Rough figures, taken from calculations and perturbed at random

α-Al2O3 [R-3c], Mg substituting for Al as a nearest neighbour of an interstitial Cu atom
functional: approximate HSE06
remark: Mg_Al–Cu_i can rearrange into a lower defect
binding energy of the complex formed via Mg_Al(-1) + Cu_i(+2) → Mg_Al–Cu_i(+1): 1.48 eV

wurtzite GaN, B replacing a Ga atom paired with S at a N site
functional: approximate HSE06
binding energy with pair and constituents neutral: 0.98 eV

Si-I, nearest-neighbour configuration of P at a site normally held by Si and one P atom in place of a host Si atom
functional: approximate HSE06
binding energy (attraction positive) for P_Si(+1) + P_Si(+1) + 2 e⁻ → P_Si–P_Si(0): 0.47 eV

zinc-blende GaAs, N at an As site paired with substitutional Zn on the Ga sublattice
functional: approximate HSE06
neutral-state association energy: 0.53 eV